BiAsS₃ in P2/m, Bi diffusion via vacancies, ion charge: 3, path: the easiest | ML-HSE06 on a learned potential's paths | migration energy: 1.09 eV
Sb₂Se₃ in Pnma, Se diffusion via vacancies, ion charge: -2, path: the easiest | ML-r2SCAN+rVV10 on a learned potential's paths | migration energy: 0.62 eV
HfTi5ZnN4 in Pc, N migration by the vacancy mechanism, path: the easiest | ML-r2SCAN on a learned potential's paths | migration energy: 3.10 eV
YNb₃O₉ in P2₁/m, Y diffusion via vacancies, ion charge: 3, path: the easiest | ML-r2SCAN on a learned potential's paths | migration energy: 3.47 eV
Ta₃Si₂ in P4/mbm, Ta diffusion via vacancies, path: the easiest | ML-r2SCAN on a learned potential's paths | migration energy: 2.89 eV
Ni2OTe in I-42d, O migration by the vacancy mechanism, charge: -2, path: the easiest | ML-HSE06 on a learned potential's paths | migration energy: 1.10 eV
Mg₅Ta₄Nb₆O₃₀ in I-4m2, O diffusion via vacancies, ion charge: -2, path: the easiest | ML-r2SCAN on a learned potential's paths | migration energy: 0.98 eV
Ra₂UPuO₆ in Fm-3m, U diffusion via vacancies, ion charge: 2, path: the easiest | ML-r2SCAN+U on a learned potential's paths | migration energy: 3.44 eV
Zr₅Ga₃ in I4/mcm, Zr diffusion via vacancies, path: the easiest | ML-r2SCAN on a learned potential's paths | migration energy: 0.73 eV
Ba₃TeS₂ in P4, Baᵢ migration, ion charge: 2, path: the easiest | ML-HSE06 on a learned potential's paths | migration energy: 0.63 eV
CsBrF₂ in R-3m, F diffusion via vacancies, ion charge: -1, path: the easiest | ML-HSE06 on a learned potential's paths | migration energy: 0.26 eV
SrCN₂ in R-3m, Srᵢ migration, ion charge: 2, path: the easiest | ML-HSE06 on a learned potential's paths | migration energy: 0.50 eV
C16H23NO8 in P1, O migration by the vacancy mechanism, charge: -2, path: the easiest | ML-r2SCAN on a learned potential's paths | migration energy: 1.01 eV
BaTiO₃ in Pm-3m, Baᵢ migration, ion charge: 2, path: the easiest | ML-r2SCAN on a learned potential's paths | migration energy: 0.43 eV
PrYGe2O6 in P-1, O migration by the interstitial mechanism, charge: -2, path: the easiest | ML-HSE06 on a learned potential's paths | migration energy: 0.84 eV
Cu₃RuS₄ in I-42m, S diffusion via vacancies, path: the easiest | ML-r2SCAN on a learned potential's paths | migration energy: 1.00 eV